1. Na3MnCrO8 (space group R3m, no. 160): ML-r2SCAN meta-GGA largest thin-film piezoelectric coefficient e_31,f 0.109 C/m²
2. SrCuF4 (space group Cmc21): ML-r2SCAN meta-GGA largest thin-film piezoelectric coefficient e_31,f 0.95 C/m²
3. Na3Ba3AlSb4 (space group P63mc, no. 186): ML-r²SCAN+rVV10 and r²SCAN largest thin-film piezoelectric coefficient e_31,f 0.290 C/m²
4. Sb3AlSe6 (space group Cmc21, no. 36): ML-r²SCAN+rVV10 and r²SCAN largest thin-film piezoelectric coefficient e_31,f 0.87 C/m²
5. Tl4Sn3O12 (space group P1, no. 1): ML-r2SCAN meta-GGA largest thin-film piezoelectric coefficient e_31,f 0.60 C/m²
6. CdHg4S5 (space group P3m1): ML-r2SCAN meta-GGA largest thin-film piezoelectric coefficient e_31,f 0.64 C/m²
7. Y4MnOSe6 (space group P1, no. 1): ML-r²SCAN and HSE06 largest thin-film piezoelectric coefficient e_31,f 0.56 C/m²
8. In7AlP8 (space group R3, no. 146): ML-r2SCAN meta-GGA largest thin-film piezoelectric coefficient e_31,f 0.048 C/m²
9. Mg2TaMoO6 (space group R3, no. 146): ML-r²SCAN+U and HSE06 largest thin-film piezoelectric coefficient e_31,f 0.88 C/m²
10. BaCdZn2F8 (space group I-4, no. 82): ML-r2SCAN meta-GGA largest thin-film piezoelectric coefficient e_31,f 0.69 C/m²
11. GaBiO3 (space group R3c, no. 161): ML-r2SCAN meta-GGA largest thin-film piezoelectric coefficient e_31,f 7.7 C/m²
12. Na3Ca3AlAs4 (space group P63mc, no. 186): ML-r²SCAN+rVV10 and r²SCAN largest thin-film piezoelectric coefficient e_31,f 0.41 C/m²
13. GdFeO4 (space group I4122, no. 98): ML-r²SCAN+U and HSE06 largest thin-film piezoelectric coefficient e_31,f 0.144 C/m²
14. Na4AlCo3F16 (space group P212121): ML-r²SCAN+rVV10 and r²SCAN largest thin-film piezoelectric coefficient e_31,f 0.090 C/m²
15. Mn8Cd4SnGe3O24 (space group C2221, no. 20): ML-r²SCAN+U and HSE06 largest thin-film piezoelectric coefficient e_31,f 0.217 C/m²
16. Na9Co2O7 (space group Pca21, no. 29): ML-r²SCAN+U and HSE06 largest thin-film piezoelectric coefficient e_31,f 0.201 C/m²
17. CaAu2F8 (space group I422): ML-r2SCAN meta-GGA largest thin-film piezoelectric coefficient e_31,f 0.0184 C/m²
18. Li4Sb3NbO12 (space group R3, no. 146): ML-r2SCAN meta-GGA largest thin-film piezoelectric coefficient e_31,f 1.12 C/m²
19. Ba5Ra5Ru4O20 (space group C2221, no. 20): ML-r²SCAN and HSE06 largest thin-film piezoelectric coefficient e_31,f 0.148 C/m²
20. BaSrAlSbO6 (space group F-43m): ML-r2SCAN meta-GGA largest thin-film piezoelectric coefficient e_31,f 0.330 C/m²
21. Rb4FeCrO8 (space group Cm, no. 8): ML-r²SCAN+U and HSE06 largest thin-film piezoelectric coefficient e_31,f 0.189 C/m²
22. CoAlGaF6 (space group P312, no. 149): ML-r²SCAN+U and HSE06 largest thin-film piezoelectric coefficient e_31,f 0.266 C/m²
23. NiBi2SiO6 (space group Cc, no. 9): ML-r2SCAN meta-GGA largest thin-film piezoelectric coefficient e_31,f 2.08 C/m²
24. Ra3In12GePdSe22 (space group Pca21, no. 29): ML-r2SCAN meta-GGA largest thin-film piezoelectric coefficient e_31,f 0.333 C/m²
25. SrTiSi3O9 (space group P-6c2, no. 188): ML-r2SCAN meta-GGA largest thin-film piezoelectric coefficient e_31,f 0.070 C/m²
26. In7AlAs8 (space group F-43m, no. 216): ML-r2SCAN meta-GGA largest thin-film piezoelectric coefficient e_31,f 0.067 C/m²
27. Ga7AlP8 (space group F-43m): ML-r2SCAN meta-GGA largest thin-film piezoelectric coefficient e_31,f 0.106 C/m²
28. Li3LaSe3S (space group Cm, no. 8): ML-r2SCAN meta-GGA largest thin-film piezoelectric coefficient e_31,f 0.36 C/m²
29. Ag2MgSnS4 (space group I-4, no. 82): ML-r²SCAN and HSE06 largest thin-film piezoelectric coefficient e_31,f 0.40 C/m²
30. Sr3La4O9 (space group R3, no. 146): ML-r2SCAN meta-GGA largest thin-film piezoelectric coefficient e_31,f 0.51 C/m²
31. Mg2HgTe3 (space group Cc, no. 9): ML-r²SCAN+rVV10 and r²SCAN largest thin-film piezoelectric coefficient e_31,f 0.153 C/m²
32. brownmillerite Sr2ScGaO5: ML-r2SCAN meta-GGA largest thin-film piezoelectric coefficient e_31,f 0.75 C/m²